K3Mg2AsO6 [C2/m, monoclinic] was studied in ML-r2SCAN with spin–orbit coupling, where its valence spin splitting coefficient α equals 0.000 eV Å.